Estimated by a model fitted to DFT

Formula	Space group	System	Method	Remark	Result
wurtzite gallium mononitride	-	Ge–Ca complex (GeGa–CaGa)	ML-estimated hybrid DFT (HSE06)	shallow levels aren't counted	charge-state transition level (+1/0) referenced to the VBM 0.18 eV
4H-carborundum	-	Ga–Ag complex (GaSi–AgC)	ML-estimated hybrid DFT (HSE06)	shallow levels aren't counted	charge-state transition level (+1/0) referenced to the VBM 0.93 eV
orthorhombic hafnium(IV) oxide	Pca2_1	Nb–C complex (NbHf–CO)	ML-predicted hybrid DFT (HSE06)	shallow levels aren't counted	charge-state transition level (+3/-1) under the CBM 3.25 eV
monoclinic zirconium(IV) oxide	P2_1/c	Mo hopping between interstitial positions, q = +4	surrogate DFT (r2SCAN)	-	migration barrier 2.29 eV
beta-gallium sesquioxide	C2/m	O–Li complex (O(i)–Li(i))	ML-predicted hybrid DFT (HSE06)	-	E_bind for neutral pair from neutral constituents (positive if bound) 1.56 eV
alpha-aluminum(III) oxide	-	La–As complex (LaAl–AsAl)	ML-predicted hybrid DFT (HSE06)	shallow levels aren't counted	charge-state transition level (+3/+2) referenced to the VBM 0.16 eV
diamond cubic Si	Fd-3m	interstitial F next to interstitial Ni	ML-estimated hybrid DFT (HSE06)	-	E_bind for F(i)[-1] + Ni(i)[0] → (F(i)–Ni(i))[-1] (positive if bound) 0.36 eV
bulk 2H-tungsten(IV) selenide	P6_3/mmc	Si hopping between interstitial positions, q = 0	estimated DFT (r2SCAN)	-	migration barrier 1.22 eV